Surrogate-model predictions

ML-estimated hybrid DFT (HSE06) predicts that a Nᵢ-Fᵢ pair in monoclinic hafnium oxide (P2₁/c, No. 14) has a binding energy (positive if they attract) (between neutral defects) of 2.26 eV.
ML-hybrid DFT (HSE06) predicts that a Cuᵢ-F_{O} pair in rhombohedral lanthanum aluminate (R-3c, No. 167) has a binding energy (positive if they attract) (Fermi level at mid-gap) of 0.02 eV.
surrogate DFT (r2SCAN) gives Ruᵢ migration in 3C-silicon carbide (q = 0) a migration barrier of 2.18 eV.
estimated hybrid DFT (HSE06) gives Cl on As's site next to F on As's site in zinc-blende AlAs (F-43m) a binding energy (positive if they attract) (Cl_As(+2) + F_As(+2) → Cl_As–F_As(+4)) of -0.84 eV.
ML-hybrid DFT (HSE06) predicts that a complex of an interstitial vanadium atom and an antimony dopant on a copper site in cuprite cuprous oxide has a binding energy (positive if they attract) (Sb_Cu(+1) + vanadium_i(+2) → Sb_Cu–vanadium_i(+3)) of -0.77 eV.
ML-hybrid DFT (HSE06) gives a Vac_{N}-Vac_{N} pair in β-silicon nitride (P6₃/m, No. 176) (remark: shallow levels aren't counted) a transition level below conduction band (0/-1) of 2.47 eV.
ML-hybrid DFT (HSE06) predicts that a Ga_{O}-Ca_{In} pair in IGZO (InGaZnO₄) (P2/m, No. 10) (alloy in an ordered configuration) (remark: shallow levels aren't counted) has a transition level below conduction band (+2/0) of 0.65 eV.
estimated hybrid DFT (HSE06) gives a Vac_{C}-Pd_{C} pair in diamond (carbon) a binding energy (positive if they attract) (Pd_C(-2) + v_C(-1) → Pd_C–v_C(-3)) of 7.39 eV.
estimated DFT (r2SCAN) gives Ca migration by the interstitial mechanism in BAs (F-43m) (zinc-blende, charge +2) a migration barrier of 1.82 eV.
estimated DFT (r2SCAN) predicts that Sbᵢ migration in tetragonal tin monoxide (q = +1) has a migration barrier of 0.76 eV.
ML-predicted DFT (r2SCAN) predicts that Tiᵢ migration in zircon-type ZrSiO₄ (q = 0) has a migration barrier of 0.57 eV.
surrogate hybrid DFT (HSE06) gives a Mnᵢ-Ta_{Mo} pair in 2H-molybdenum disulfide (P6₃/mmc, No. 194) a binding energy (positive if they attract) (Ta_Mo(-1) + Mn_i(+1) → Ta_Mo–Mn_i(0)) of 0.62 eV.